Predictions of a model fitted to DFT for known or invented materials (not first-principles results).

A (0001) slab of Ba<sub>3</sub>Y<sub>2</sub>Bi<sub>3</sub> [P6<sub>3</sub>/mcm] was studied in ML-r²SCAN+rVV10, where its E<sub>surf</sub> equals 0.61 J/m^2. Sr<sub>2</sub>SnSbP [P2<sub>1</sub>/m] was studied in ML-HSE06, where its estimated band-gap energy equals 0.64 eV.